Machine-learning estimates, not calculations

compound	functional	remark	interfacial work of separation [J/m^2]
Fm-3m Ag(100) on P63/mmc Ti(0001)	ML-predicted r²SCAN+rVV10	-	3.11
ThNi2(10-11)/CaCN2(01-12)	ML-predicted r²SCAN+rVV10	this method failed a lab check: work of separation	1.05
SrHg(111)/CaMg2Sb2(0001)	ML-predicted r²SCAN+rVV10	this method failed a lab check: work of separation	0.94
ScB12(110)/Sr3P2O8(01-12)	ML-predicted r²SCAN+rVV10	this method failed a lab check: work of separation	1.9
Cu3NbS4(100)/AgCl(100)	ML-predicted r²SCAN+rVV10	-	0.87
LiO(0001)/Rb2PtC2(10-10)	ML-predicted r²SCAN+rVV10	-	1.25
HoTe(100)/LaRh2(100)	ML-predicted r²SCAN+rVV10	-	2.1
bcc W(111)/V2GaC(0001)	ML-predicted r²SCAN+rVV10	-	4.73
RuAl(110)/rutile-structured RuO2(110) interface	ML-predicted r²SCAN+rVV10	this method has passed no lab check, and failed one on pairs that react	3.24
NiSi(011)/SnO(001)	ML-predicted r²SCAN+rVV10	this method failed a lab check: work of separation	0.74
hexagonal NbN(10-11)/PtGe2(010)	ML-predicted r²SCAN+rVV10	-	2.9
LaMg3(111)/Ca4P2O(001)	ML-predicted r²SCAN+rVV10	this method failed a lab check: work of separation	1.14
Ti5Se4(100)/RbNdO2(0001)	ML-predicted r²SCAN+rVV10	this method failed a lab check: work of separation	0.35
P4/mmm TaRu(101) on R-3m RbTmO2(10-14)	ML-predicted r²SCAN+rVV10	this method failed a lab check: work of separation	1.72
TiRu(110)/AuSn4(001)	ML-predicted r²SCAN+rVV10	-	2.84
Pt6Si5(001)/K3OI(100)	ML-predicted r²SCAN+rVV10	this method failed a lab check: work of separation	1.69